# Surrogate-model predictions for real and hypothetical materials

compound & space group & case & method & remark & result \\
\hline
Ir$_5$Sc$_6$ (013) & Immm & - & ML-r²SCAN & - & surface energy σ 1.85 J/m² \\
P63/mmc Re(10-10) on P-3m1 Pr2O3(01-11) & - & - & ML-r²SCAN+rVV10 with HSE06 band edges & this method failed a lab check; 4f levels left out & φ$_{Bn}$ 1.84 eV \\
Ho2Ni12P7 & P-6 & neutral Ni vacancy, Ni-rich & ML-r²SCAN & - & ΔE$_f$ 0.56 eV \\
quartz-structured GeO$_2$ (0001) with an Ag (001) overlayer & - & - & ML-r²SCAN+rVV10 with HSE06 band edges & - & φ$_{Bn}$ 0.22 eV \\
RuScSbO$_6$ & P4$_2$nm & at a temperature of 300 K & ML-r²SCAN & - & lattice contribution to thermal conductivity in the isotopically pure limit 22.8 W/m·K \\
B$_2$SbAs (11$\bar{2}$0) & R3m & - & ML-r²SCAN+rVV10 & - & ionisation energy 4.95 eV \\
Sc$_3$CoC$_4$/AlN (10$\bar{1}$0) Schottky junction & - & - & ML-r²SCAN with HSE06 band edges & this method failed a lab check & φ$_{Bn}$ 2.56 eV \\
GaSbCl$_6$ (113) & P2$_1$/c & - & ML-r²SCAN & - & surface energy σ 0.05 J/m² \\
BeY$_2$MgO$_5$ (320) & Pna2$_1$ & - & ML-r²SCAN & - & surface energy σ 1.42 J/m² \\
strontium disilicide (10$\bar{1}$0) & P6$_3$/mmc & - & ML-r²SCAN & - & surface energy σ 0.62 J/m² \\
IrSnI$_5$ & P2$_1$ & - & ML-r²SCAN & - & bulk elastic modulus 8.0 GPa \\
Pm-3m TbZn(110) on P213 PdGa(100) & - & - & ML-r²SCAN+rVV10 & this method failed a lab check & work per unit area to separate the interface into two free surfaces 2.60 J/m² \\